compound, space group, functional, result
Ta₃B₃S₆O₁₄, P3̄c1, ML-DFT-HSE06, high-frequency relative permittivity 3.87
FMn2O(HPO4)(PO4), P21/m, ML-DFT-HSE06, high-frequency relative permittivity 3.37
Y2P2O7·2H2O, P-1, ML-DFT-r2SCAN, high-frequency relative permittivity 2.85
Li₂Si₃O₇, Cmc2₁, ML-DFT-r2SCAN, high-frequency relative permittivity 2.37
EuBi₂O₄F, P4/mmm, ML-DFT-HSE06, high-frequency relative permittivity 4.73
indium titanium fluoride InTiF₅, Immm, ML-DFT-HSE06, high-frequency relative permittivity 2.74
Ba₃P₂S₈, P3̄m1, ML-DFT-r2SCAN, ε_∞ (r2SCAN) 4.69
InGa3S6, Pc, ML-DFT-HSE06, high-frequency relative permittivity 5.12
gold zinc indium sulfide AuZn₂InS₄, I4̄2m, ML-DFT-r2SCAN, high-frequency relative permittivity 6.83
Li₂ZrV₂In₂C₄O₁₉, P1̄, ML-DFT-HSE06, high-frequency relative permittivity 3.30
BiCoTeO₆, P3̄1c, ML-r2SCAN+U, high-frequency relative permittivity 5.42
KBaH4RhAuF5, P-42m, ML-DFT-HSE06, high-frequency relative permittivity 2.91
rubidium tin fluoride RbSnF₃, Pnma, ML-r2SCAN and r2SCAN+rVV10, high-frequency relative permittivity 2.66
zinc cobalt oxide ZnCo₃O₆, R3̄m, ML-DFT-HSE06, high-frequency relative permittivity 6.34
CdIn2Se4, Imma, ML-DFT-r2SCAN, ε_∞ (r2SCAN) 8.9
NaTa3O8, C2/c, ML-DFT-r2SCAN, ε_∞ (r2SCAN) 4.59
Rb₆TiPd₃Pt₈S₁₈, Cm, ML-DFT-r2SCAN, high-frequency relative permittivity 6.89
strontium nickel silver fluoride SrNiAg₄F₈, Pc, ML-DFT-HSE06, high-frequency relative permittivity 2.79
InAsTe3, C2/m, ML-DFT-r2SCAN, ε_∞ (r2SCAN) 14.9
Ca₂Cd₂P₂Se, R3̄m, ML-DFT-HSE06, high-frequency relative permittivity 7.56
Ca₄Mg₂Se₃F₆, P1̄, ML-DFT-HSE06, high-frequency relative permittivity 3.65
strontium titanium oxide SrTi₄O₉, P4/n, ML-DFT-r2SCAN, high-frequency relative permittivity 4.01
PbTiWO6, P-31c, ML-DFT-r2SCAN, high-frequency relative permittivity 5.44
lithium gallium cobalt selenide Li₂GaCoSe₄, I4̄, ML-r2SCAN and r2SCAN+rVV10, high-frequency relative permittivity 6.58
MnSb₂SiO₆, P1̄, ML-r2SCAN+U and HSE06, high-frequency relative permittivity 3.68
Ba₂Y₂Ge₄O₁₃, C2/c, ML-DFT-r2SCAN, high-frequency relative permittivity 3.26
BaAgO2, Pnma, ML-r2SCAN+U and HSE06, high-frequency relative permittivity 6.33
LaSmYMgO₅Cl, P2₁/c, ML-DFT-r2SCAN, ε_∞ (r2SCAN) 3.89
lithium iridium hydride Li₃IrH₆, P3̄1m, ML-DFT-HSE06, high-frequency relative permittivity 3.54
erbium lutetium scandium oxide ErLu₄Sc₃O₁₂, Cmm2, ML-HSEsol, high-frequency relative permittivity 3.82
iron fluoride FeF₃, I4̄2d, ML-r2SCAN+U and HSE06, high-frequency relative permittivity 2.45
Li5Nb5TeO18, P1, ML-r2SCANh, high-frequency relative permittivity 4.53